ML-DFT (r2SCAN) predicts that Rh6ScP4 (space group P-6m2, hexagonal) has a reflectance at 650 nm of 48.5 %.
ML-DFT (r2SCAN) gives Ti3Mg2O8 (space group P4332, cubic) a lattice vibrational free energy at 600 K of -19 meV per atom.
ML-DFT (r2SCAN) predicts that YbMn3B2 (space group P6/mmm) has an interband part of Im ε(ω) at a photon energy of 2 eV of 17.2.
ML-DFT (r2SCAN) predicts that FeCuON (space group Cmmm, orthorhombic) has a lattice vibrational free energy at 50 K of 61.5 meV per atom.